formula & symmetry & case & functional & remark & result \\
\hline
amorphous Zr–Cu–P (50 at.% Zr, 36 at.% Cu and 14 at.% P) & - & - & ML-r²SCAN & a learned potential made the glass & density 6.91 g/cm³ \\
AgScW$_2$O$_8$ & C2/c, no. 15 & - & ML-HSE06 & - & estimated band gap 3.44 eV \\
NbGa3 on AlGaAs2(001) & - & - & ML-r2SCAN with HSE06 band edges & this method failed a lab check & electron barrier 0.83 eV \\
Hg$_{0.25}$Zn$_{0.25}$Mg$_{0.5}$S/In$_{0.1875}$Al$_{0.6875}$Ga$_{0.125}$As interface, pseudomorphic on GaAs(001) & - & - & ML-HSE06+SOC & this method failed a lab check & hole barrier from the first layer into the second -1.41 eV \\
La$_8$Nd$_7$Hf$_7$Mn$_6$Ge$_6$(001) & P4/nmm, no. 129 & - & ML-PBEsol & - & surface energy 0.69 J/m2 \\
Pd(111) on MgF2(100) (rutile structure) & - & - & ML-r2SCAN+rVV10 & this method failed a lab check & work of separation 0.40 J/m² \\
Zr (zirconium) & Im$\bar{3}$m, no. 229 & Cu at infinite dilution & ML-r²SCAN & - & heat of solution from its element 0.41 eV \\
Sc$_2$Fe$_2$O$_3$Te$_2$(105) & I4/mmm, no. 139 & - & ML-r²SCAN & - & ionization energy 4.03 eV \\